Approximate values: calculated results with some random noise added.

Property: energy at the top of the highest solute-atom jump; system: Cu migration by the vacancy mechanism in CaF2 (Fm-3m, fluorite-type, on Ca's site, paired with a vacancy of Ca, charge -2, unpaired electrons: 1); approximate hybrid DFT (HSE06) value: about 1.29 eV.
Based on approximate DFT (r2SCAN), the 3D migration energy barrier Em for Na_i migration in cubic calcium fluoride (CaF2) (Fm-3m, no. 225, fluorite-type, 1+ charge state) is estimated at 2.93 eV.
Applied to Hf on Si's site next to a vacancy of N in β-Si3N4 (P63/m), approximate hybrid DFT (HSE06) gives the Eb ((Hf_Si–V_N)[−] formed from Hf_Si[0] + V_N[−], positive = bound) as about 1.95 eV.
Approximate hybrid DFT (HSE06) puts the Eb ((Lu_Hf–S_O)[−] formed from Lu_Hf[−] + S_O[0], positive = bound) for the Lu_Hf–S_O complex in baddeleyite-type HfO2 (remark: a level of Lu_Hf–S_O may be missing) at 0.14 eV.
Property: segregation energy with respect to a bulk site; system: Ga for Si in plane 3 (site 2, with 4 Si as neighbours) at a contact of amorphous Ti0.50Si0.50 on Si, sample 22; approximate r²SCAN (VASP, relaxed, force limit: 0.01) value: about -0.6 eV.
The entry for Si on Sc's site next to Zr on Sc's site in cubic Sc2O3 (Ia-3) records the approximate hybrid DFT (HSE06) Eb (neutral pair from neutral constituents, positive = bound) as about 0.96 eV.
The approximate r²SCAN+rVV10 with HSE06 band edges result for the valence band offset (LaYO3 relative to BeTe) of the Pnma LaYO3(100)/F-43m BeTe(100) interface is about -2.64 eV.
Here the conduction band offset (WSTe relative to HfSe2) for WSTe on HfSe2 (remark: unreliable, as it has next to no gap) is given by approximate r²SCAN+rVV10 with HSE06 band edges as 1.23 eV.
If you need the Eb ((B_Al–Si_Al)[+] formed from B_Al[0] + Si_Al[+], positive = bound) for the B_Al–Si_Al complex in 2H-AlN, approximate PBE0 gives 0.06 eV.
[approximate DFT (r2SCAN)] The metastable ε(0/−) − Ev for the F_O–O_i complex in monoclinic hafnium zirconium oxide (HfZrO4) (Pc, no. 7, compositionally ordered alloy) (remark: the host may rearrange around F_O–O_i(0); F_O–O_i(-1) has rearranged away from the named sites) is 0.46 eV.
The approximate r²SCAN+rVV10 with HSE06 band edges number for the conduction band offset (ZrSSe relative to ZrSe2) of a vertical ZrSSe/ZrSe2 heterostructure of monolayers is 0.1 eV.
For a system consisting of the Sr_Hf–W_Hf complex in baddeleyite-type HfO2 (remark: the host may rearrange around Sr_Hf(0)), the approximate hybrid DFT (HSE06) Eb (neutral pair from neutral constituents, positive = bound) is about 5.15 eV.
For In0.1875Al0.5Ga0.3125As0.4375Sb0.5625/InAs on InAs(001), the conduction band offset (InAs relative to In0.1875Al0.5Ga0.3125As0.4375Sb0.5625) expected from approximate HSE06+SOC is -1.13 eV.
For I4/mmm Ba2ZrO4(001) on I4/mmm Ca2ZnN2(001), the conduction band offset (Ba2ZrO4 relative to Ca2ZnN2) expected from approximate r²SCAN+rVV10 with HSE06 band edges is about 0.94 eV.
System: Al substituting for Si in plane 5 (site 3, 4 Si neighbors) at the a-Ti0.50Si0.50/Si interface, wide sample 3; functional: approximate r²SCAN (VASP, unrelaxed); ΔSBH for electrons: 0.3 eV.
We report the approximate DFT (r2SCAN) E_seg (relative to bulk GaAs) for the N-on-As substitutional defect at the interface of In0.25Ga0.75As on (001)-oriented GaAs (1.56 × 10¹⁴ atoms per square centimeter) as about -0.20 eV.
The short answer is that the approximate r²SCAN+rVV10 with HSE06 band edges conduction band offset (Sr2Ge relative to As2Te3) for the Pnma Sr2Ge(001)/C2/m As2Te3(100) interface is 0.35 eV.
